Compound	Method	Remark	Electron barrier from the first layer into the second [eV]
AlGaSb (Al fraction 0.1875)/InAsP (P fraction 0.625) interface, coherently strained to (001)-oriented GaSb	ML-HSE06+SOC	this method failed a lab check	-0.75
MgSe/In0.9375Al0.0625As0.75P0.25 on In0.0625Ga0.9375As(001)	ML-HSE06+SOC	this method failed a lab check	-0.85